TiSi (001) on KSnAs (10-10)
functional: ML-r2SCAN+rVV10
smallest cross-interface atomic separation: 2.6 Å

MoSe2 (0001) on CuInSe2 (110)
functional: ML-r2SCAN+rVV10
smallest cross-interface atomic separation: 3.3 Å

rhombohedral LaAlO3 (10-14) on B (11-20), fit 2
functional: ML-r2SCAN+rVV10
smallest cross-interface atomic separation: 1.4 Å

Ga2AsP (100) [zincblende (110)] on ScPO4 (110)
functional: ML-r2SCAN+rVV10
smallest cross-interface atomic separation: 2.1 Å